Estimates, from a fitted model

Columns: ML-estimated elastic constant c13 [GPa]; ML-estimated hardness [GPa]
CrGe2 = 59 4.87
B2CrO6 = 19.6 5.1
Ho2SI4 = 11.1 1.37
Mg0.94Pd0.06 = 25.3 1.27
GaVO4 = 81 8.2
C2Mo5Si (I4/mcm) = 197 12.4
SrH2O2 = 10.4 2.54
TmRu2Si2 = 109 7.3
Mg0.9Zn0.1F2 = 65 4.20
Mn2.4Fe0.6Sn = 35.9 4.06
F2 = 2.73 0.52
Zn0.2Ni1.8Mo3O8 = 118 8.0
TeSe2 (P4_12_12) = 22.0 0.99
BiCsCl4 = 9.6 0.495
PNO4 (P3_121) = 11.2 2.13
BiTm2 = 38.8 1.90